Estimates, from a fitted model

ML-estimated heat of formation [eV atom⁻¹]:
HfAl0.8Zn2.2 = -0.39
Na5O9 = -0.96
F12P2Zn = -2.75
SOF2 (thionyl fluoride) = -1.56
LaPd2 = -0.85
Be2PbO4 (space group R-3) = -2.14
Ir2Pb = 0.16
As3Gd2Sb2Tb3 = -1.47
Al2GeO5 = -2.93
HfIr2 = -0.72
Ni3Si7 = -0.29
Li2O11Tc2W = -1.80
AsTi2 (space group P-62m) = -0.89
I3N = 0.35
ScP2 (space group Pnnm) = -1.04
CuGa = -0.13
BeF4H2 = -2.49
TmNbO4 (thulium niobate) = -3.46
STe = 0.00
CoN3Ni3 = 0.02
Mg0.61In1.39 = -0.12
CoB3 (space group Pm-3m) = -0.16
Br8OPRe (space group Pnma) = -0.63
O5SeTe (space group P21/m) = -0.94
K6O4Zn = -1.46
CNi2 = 0.07
B2H9Tb = -0.30
In3O8Re (space group P21/c) = -1.78
Mn3S4 = -0.85
P3ZnZr2 (space group Immm) = -1.15
F7SbZn = -2.45
La7Te10 = -1.77